# Machine-learning estimates for possibly hypothetical materials

crystal & space group & system & theory & remark & result \\
\hline
InC2 & C2/m & (110) surface & ML-r²SCAN+rVV10 & - & work function 3.96 eV \\
ZrCu$_6$Al$_6$(100) & Immm & - & ML-r2SCAN & - & work function 4.60 eV \\
GaAs$_{0.4375}$P$_{0.375}$Sb$_{0.1875}$/Zn$_{0.75}$Mg$_{0.25}$S$_{0.75}$Te$_{0.25}$ heterojunction, strained to In$_{0.5}$Ga$_{0.5}$P (001) & - & - & ML-HSE06+SOC & this method failed a lab check & conduction band offset E$_c$(Zn$_{0.75}$Mg$_{0.25}$S$_{0.75}$Te$_{0.25}$) − E$_c$(GaAs$_{0.4375}$P$_{0.375}$Sb$_{0.1875}$) 0.05 eV \\
Ti$_2$AlN (0001) (P6$_3$/mmc) on top of Li$_2$Se (111) (Fm$\bar{3}$m) & - & - & ML-r²SCAN+rVV10 with HSE06 band edges & this method failed a lab check & n-type Schottky barrier 0.41 eV \\
BaPd(SeO$_3$)$_2$ & C2/c & - & ML-r2SCAN & - & electronic part of the relative permittivity (ε$_{el}$) 3.63 \\
PaPdC$_2$ & P4/nmm & - & ML-r²SCAN, quasi-harmonic to first order & - & r2SCAN-calculated average linear thermal expansivity at T = 300 K 8.6 ppm/K \\
non-crystalline Si$_{27.8}$B$_{2.4}$Ge$_{2.4}$La$_{1.4}$O$_{66}$ & - & - & ML-r²SCAN with HSE06's shift & a learned potential made the glass; this method failed a lab check & estimated band gap energy by the Tauc method 6.69 eV \\
Sr$_3$Ga$_{24}$Ir$_4$Pd$_8$(010) & C2/c & - & ML-r2SCAN & - & work function 3.92 eV \\
SiGe (40.625% Ge)/Si heterojunction, strained to Si$_{0.875}$Ge$_{0.125}$ (110) & - & - & ML-HSE06+SOC & this method failed a lab check & valence band offset E$_v$(Si$_{0.59375}$Ge$_{0.40625}$) − E$_v$(Si) 0.39 eV \\
PtSi (100) (Pnma) on top of ScVO$_4$ (110) (I4$_1$/amd) & - & - & ML-r²SCAN+rVV10 with HSE06 band edges & this method failed a lab check & n-type Schottky barrier 0.35 eV \\
Fm-3m Rh2P(100) on Pnma LaScO3(001) & - & - & ML-r²SCAN+rVV10 with HSE06 band edges & this method failed a lab check & n-type Schottky barrier 2.78 eV \\
In$_{0.4375}$Ga$_{0.5625}$As$_{0.625}$P$_{0.375}$/In$_{0.4375}$Al$_{0.1875}$Ga$_{0.375}$As heterojunction, strained to InP (001) & - & - & ML-HSE06+SOC & this method failed a lab check & conduction band offset E$_c$(In$_{0.4375}$Al$_{0.1875}$Ga$_{0.375}$As) − E$_c$(In$_{0.4375}$Ga$_{0.5625}$As$_{0.625}$P$_{0.375}$) 0.01 eV \\
non-crystalline tin-germanium-tellurium (22 at.% Sn, 9 at.% Ge and 69 at.% Te) & - & - & ML-r²SCAN with HSE06's shift & a learned potential made the glass; this method failed a lab check & estimated band gap energy by the Tauc method 0.31 eV \\
film of a-Ca$_{0.6}$Hf$_{0.4}$O$_{1.4}$ on In$_2$AsP & - & - & ML-r²SCAN with hybrid band edges & a learned potential made the glass; this method failed a lab check & electron injection barrier 2.94 eV \\
TaAl$_3$–CdS (0001) interface & - & - & ML-r2SCAN & - & interfacial energy 0.54 J m-2 \\
C49 HfGe$_2$ & - & - & ML-r2SCAN & - & orientation-averaged linear expansion coefficient α(300 K) 10.4 ppm/K \\